ML-r2SCAN with HSE06 band edges predicts that the F_O defect in Nd3YO6 (R-3) (under the most favorable growth conditions for the defect) (remark: further charges may be stable) has a formation energy (charge 0, Fermi level at VBM) of 0.88 eV.
ML-r2SCAN with HSE06 band edges predicts that the H_i defect in zircon-type yttrium vanadate (under the most favorable growth conditions for the defect) (remark: further charges may be stable) has a formation energy (charge 0, Fermi level at VBM) of 1.43 eV.
ML-r2SCAN+rVV10 with HSE06 band edges gives F on S's site in CaB4S7 (Pmn21) (in the growth that favours it most) (remark: further charges may be stable) a formation energy (charge 0, Fermi level at VBM) of 2.43 eV.
ML-r2SCAN with HSE06 band edges gives interstitial P in Zn3(PO4)2 (P21/c) (in the growth that favours it most) (remark: further charges may be stable) a formation energy (charge 0, Fermi level at VBM) of 5.97 eV.
ML-r2SCAN with HSE06 band edges gives the O_i defect in Cs2MgO2 (Pbcn) (under the most favorable growth conditions for the defect) (remark: further charges may be stable) a formation energy (charge 0, Fermi level at VBM) of 1.19 eV.
ML-r2SCAN with HSE06 band edges predicts that the Fe_Zn defect in CdZnSi2P4 (I-4) (under the most favorable growth conditions for the defect) (remark: further charges may be stable) has a formation energy (charge 0, Fermi level at VBM) of 0.69 eV.
ML-r2SCAN with HSE06 band edges gives the Se_F defect in yttrium oxide fluoride (P21/c) (under the most favorable growth conditions for the defect) (remark: further charges may be stable) a formation energy (charge 0, Fermi level at VBM) of 2.79 eV.
ML-r2SCAN with HSE06 band edges predicts that Al on Y's site in YCuOSe (P4/nmm) (in the growth that favours it most) (remark: further charges may be stable) has a formation energy (charge 0, Fermi level at VBM) of 1.67 eV.
ML-r2SCAN with HSE06 band edges predicts that the N_B defect in In7BN8 (Cm) (under the most favorable growth conditions for the defect) (remark: further charges may be stable) has a formation energy (charge 0, Fermi level at VBM) of 4.30 eV.
ML-r2SCAN with HSE06 band edges predicts that the N_O defect in post-aragonite barium carbonate (under the most favorable growth conditions for the defect) (remark: further charges may be stable) has a formation energy (charge 0, Fermi level at VBM) of 2.08 eV.
ML-r2SCAN+rVV10 with HSE06 band edges gives the Y_S defect in strontium monosulfide (Fm-3m) (under the most favorable growth conditions for the defect) (remark: further charges may be stable) a formation energy (charge 0, Fermi level at VBM) of 2.83 eV.
ML-r2SCAN with HSE06 band edges gives the Te_N defect in Ba2NbN3 (Cmce) (under the most favorable growth conditions for the defect) (remark: further charges may be stable) a formation energy (charge 0, Fermi level at VBM) of 3.04 eV.